Q: What does ML-r2SCAN+rVV10 give for the (110) facet of tetragonal CaCdHfS4 (P4_122) (from the bulk band edges)?
A: The ionization potential is 5.86 eV.